A fitted model's guesses for known or invented materials.

We ran ML-r2SCAN on Ba2SiSb6 [C2/c] (at 300 K) and found that its lattice contribution to thermal conductivity in the isotopically pure limit is 0.57 W m-1 K-1.

When Cs2BaIn2PdF14 [P2_1/m] (at T = 300 K) is calculated with ML-r2SCAN, the lattice contribution to thermal conductivity in the isotopically pure limit is 0.65 W m-1 K-1.

We ran ML-r2SCAN on sodium magnesium oxide (Na2MgO2) [Ibam] and found that its lattice contribution to the thermal conductivity at 300 K (directional average, single isotope per element, r2SCAN + BTE) is 5.1 W m-1 K-1.

When LiGa2PSe2 [I-4m2] is calculated with ML-r²SCAN+rVV10, the lattice contribution to the thermal conductivity at 300 K (directional average, single isotope per element, r2SCAN + BTE) is 22.7 W m-1 K-1.

When sodium magnesium tantalum oxide (Na3Mg2TaO6) [Fddd] (at T = 300 K) is calculated with ML-r2SCAN, the lattice contribution to thermal conductivity in the isotopically pure limit is 5.9 W m-1 K-1.

We ran ML-r²SCAN+rVV10 on CdGeAsP [P23] (temperature: 300) and found that its lattice contribution to the thermal conductivity at 300 K (directional average, single isotope per element, r2SCAN + BTE) is 7.0 W m-1 K-1.

When Be2GeO4 [C2/c] (at 300 K) is calculated with ML-r2SCAN, the lattice contribution to thermal conductivity in the isotopically pure limit is 36 W m-1 K-1.

We ran ML-r²SCAN+rVV10 on calcium radium selenide (CaRaSe2) [P-4m2] (at T = 300 K) and found that its lattice contribution to thermal conductivity in the isotopically pure limit is 3.3 W m-1 K-1.

We ran ML-r²SCAN+rVV10 on CsNdMg13Te6Se9 [P-1] and found that its lattice contribution to the thermal conductivity at 300 K (directional average, single isotope per element, r2SCAN + BTE) is 1.21 W m-1 K-1.

We ran ML-r²SCAN+rVV10 on SnPTe3 [Pc] (temperature: 300) and found that its lattice contribution to the thermal conductivity at 300 K (directional average, single isotope per element, r2SCAN + BTE) is 0.43 W m-1 K-1.

When lithium magnesium zinc arsenide (Li5MgZnAs3) [Cm] is calculated with ML-r2SCAN, the lattice contribution to the thermal conductivity at 300 K (directional average, single isotope per element, r2SCAN + BTE) is 1.95 W m-1 K-1.

We ran ML-r²SCAN+U on lanthanum magnesium manganese oxide (La2MgMnO6) [P2_1/c] (at T = 300 K) and found that its lattice contribution to thermal conductivity in the isotopically pure limit is 4.6 W m-1 K-1.

We ran ML-r2SCAN on Mg2ZnCdPt4O12 [Cmmm] (at 300 K) and found that its lattice contribution to thermal conductivity in the isotopically pure limit is 15.4 W m-1 K-1.

When Al2Cd4SnTe4Se [I-42d] (at T = 300 K) is calculated with ML-r2SCAN, the lattice contribution to thermal conductivity in the isotopically pure limit is 2.83 W m-1 K-1.

We ran ML-r²SCAN+rVV10 on Ga2GeS [I-42d] and found that its lattice contribution to the thermal conductivity at 300 K (directional average, single isotope per element, r2SCAN + BTE) is 10.6 W m-1 K-1.

We ran ML-r2SCAN on lithium titanium oxide (Li2Ti4O9) [C2/m] (at T = 300 K) and found that its lattice contribution to thermal conductivity in the isotopically pure limit is 4.6 W m-1 K-1.

We ran ML-r²SCAN+U on Ca3CdFe2(CO3)6 [P-1] (at T = 300 K) and found that its lattice contribution to thermal conductivity in the isotopically pure limit is 2.93 W m-1 K-1.

When Ca2ZnWO6 [P21/c] is calculated with ML-r2SCAN, the lattice contribution to the thermal conductivity at 300 K (directional average, single isotope per element, r2SCAN + BTE) is 3.5 W m-1 K-1.

We ran ML-r²SCAN+rVV10 on MgHgTe2 [P-4m2] (temperature: 300) and found that its lattice contribution to the thermal conductivity at 300 K (directional average, single isotope per element, r2SCAN + BTE) is 1.18 W m-1 K-1.

We ran ML-r2SCAN on NaLa(CrO4)2 [P-1] (at T = 300 K) and found that its lattice contribution to thermal conductivity in the isotopically pure limit is 1.17 W m-1 K-1.

We ran ML-r²SCAN+rVV10 on beryllium tin antimonide (BeSnSb2) [I-42d] and found that its lattice contribution to the thermal conductivity at 300 K (directional average, single isotope per element, r2SCAN + BTE) is 21.4 W m-1 K-1.

We ran ML-r²SCAN+rVV10 on ScSbSe3 [P2_1/c] and found that its lattice contribution to the thermal conductivity at 300 K (directional average, single isotope per element, r2SCAN + BTE) is 1.40 W m-1 K-1.

We ran ML-r2SCAN on sodium palladium carbide (Na2PdC2) [P-3m1] (at T = 300 K) and found that its lattice contribution to thermal conductivity in the isotopically pure limit is 7.0 W m-1 K-1.

We ran ML-r2SCAN on Mg7Hg8NiO16 [C2/m] (at 300 K) and found that its lattice contribution to thermal conductivity in the isotopically pure limit is 10.2 W m-1 K-1.

We ran ML-r2SCAN on strontium terbium selenide (SrTb2Se4) [Pnma] (at T = 300 K) and found that its lattice contribution to thermal conductivity in the isotopically pure limit is 1.65 W m-1 K-1.

When CsCaPS4 [Pnma] (at T = 300 K) is calculated with ML-r²SCAN+rVV10, the lattice contribution to thermal conductivity in the isotopically pure limit is 0.80 W m-1 K-1.

When BeSnP2 [I-42d] (at 300 K) is calculated with ML-r2SCAN, the lattice contribution to thermal conductivity in the isotopically pure limit is 40 W m-1 K-1.

When silver scandium thallium telluride (Ag2ScTlTe4) [I-4] (at T = 300 K) is calculated with ML-r²SCAN+rVV10, the lattice contribution to thermal conductivity in the isotopically pure limit is 0.50 W m-1 K-1.

We ran ML-r²SCAN+rVV10 on Cs2NiTe2S [P-1] (at T = 300 K) and found that its lattice contribution to thermal conductivity in the isotopically pure limit is 0.55 W m-1 K-1.

When CsNdZnTe3 [Cmcm] is calculated with ML-r2SCAN, the lattice contribution to the thermal conductivity at 300 K (directional average, single isotope per element, r2SCAN + BTE) is 0.79 W m-1 K-1.

We ran ML-r²SCAN+U on calcium vanadium oxide (CaV4O9) [P4/n] (at T = 300 K) and found that its lattice contribution to thermal conductivity in the isotopically pure limit is 8.1 W m-1 K-1.

When K4Au2SbP [Amm2] (at T = 300 K) is calculated with ML-r²SCAN+rVV10, the lattice contribution to thermal conductivity in the isotopically pure limit is 0.84 W m-1 K-1.